Machine-learning estimates, not calculations

crystal & system & functional & remark & ε(+6/+4) above the valence band maximum [eV] \\
\hline
monoclinic HfO2 & N substituting for O next to an extra N atom between lattice sites & ML-estimated HSE06 & shallow levels aren't counted & 0.53 \\